| formula | theory | remark | density [g/cm³] |
|---|---|---|---|
| amorphous Co61P16Ti23 | ML-r2SCAN | a learned potential made the glass | 7.23 |
| amorphous B52Hf34La14 oxide | ML-r2SCAN+rVV10 | a learned potential made the glass | 5.65 |
| amorphous Hf49Zr28Si17Nb6 oxide | ML-r2SCAN+rVV10 | a learned potential made the glass | 6.81 |
| amorphous As51Sb13Te23Se13 | ML-r2SCAN+rVV10 | a learned potential made the glass | 5.24 |
| amorphous Hf94La6 oxide | ML-r2SCAN+rVV10 | a learned potential made the glass | 9.30 |
| melt-quenched amorphous (WO₃)₀.₇₁(Ta₂O₅)₀.₂₉ | ML-r2SCAN+rVV10 | a learned potential made the glass | 6.11 |
| a-Co₇₆Cr₁₃P₁₁ | ML-r2SCAN | a learned potential made the glass | 8.14 |
| melt-quenched amorphous Ge₃₀As₄₁Sb₂₉ | ML-r2SCAN+rVV10 | a learned potential made the glass | 5.47 |
| a-Hf$_{0.55}$In$_{0.39}$Ge$_{0.06}$O$_{1.805}$ | ML-r2SCAN+rVV10 | a learned potential made the glass | 8.18 |
| a-Co₈₃Nb₁₀Fe₇ | ML-r2SCAN | a learned potential made the glass | 8.83 |
| melt-quenched amorphous (Al₂O₃)₀.₄₈₈(TiO₂)₀.₄(Sc₂O₃)₀.₁₁₂ | ML-r2SCAN+rVV10 | a learned potential made the glass | 3.48 |
| melt-quenched amorphous (TiO₂)₀.₅₄(B₂O₃)₀.₂₁₂(Bi₂O₃)₀.₁₂₄(La₂O₃)₀.₁₂₄ | ML-r2SCAN+rVV10 | a learned potential made the glass | 5.15 |
| amorphous Ti7Se93 | ML-r2SCAN+rVV10 | a learned potential made the glass | 4.20 |
| amorphous Si13S78Se9 | ML-r2SCAN+rVV10 | a learned potential made the glass | 2.17 |
| amorphous Al55W32La7Zr6 oxide | ML-r2SCAN+rVV10 | a learned potential made the glass | 4.92 |
| melt-quenched amorphous Ge₂₁Te₁₇Se₆₂ | ML-r2SCAN+rVV10 | a learned potential made the glass | 4.46 |
| melt-quenched amorphous Zn₂₂Te₃₅Se₄₃ | ML-r2SCAN+rVV10 | a learned potential made the glass | 5.12 |
| amorphous Hf76Ta14Ga10 oxide | ML-r2SCAN+rVV10 | a learned potential made the glass | 8.95 |
| melt-quenched amorphous (SnO₂)₀.₇₁₃(Al₂O₃)₀.₂₅(TiO₂)₀.₀₃₇ | ML-r2SCAN+rVV10 | a learned potential made the glass | 5.46 |
| amorphous P87W13 oxide | ML-r2SCAN+rVV10 | a learned potential made the glass | 3.15 |
| melt-quenched amorphous (SiO₂)₀.₉₃(Na₂O)₀.₀₇ | ML-r2SCAN+rVV10 | a learned potential made the glass | 2.27 |
| amorphous Zr45B42W13 | ML-r2SCAN | a learned potential made the glass | 7.74 |
| melt-quenched amorphous Si₀.₅₉Mg₀.₄₁O₁.₁₉₆N₀.₂₆₃ | ML-r2SCAN+rVV10 | a learned potential made the glass | 2.78 |
| melt-quenched amorphous (In₂O₃)₀.₂₂₁(ZnO)₀.₄₃(Ga₂O₃)₀.₁₂₁(HfO₂)₀.₂₂₈ | ML-r2SCAN+rVV10 | a learned potential made the glass | 6.77 |